Calculated results with some random noise added

At the approximate HSE06 level, Sc on Zr's site next to a vacancy of O in monoclinic ZrO2 (space group P21/c) shows a distance of the 0/-1 level below the conduction band of 0.75 eV.
According to approximate HSE06, Ti on the Al site in alpha-Al2O3 has a 0/-1 transition level relative to the CBM (downward) of 1.69 eV.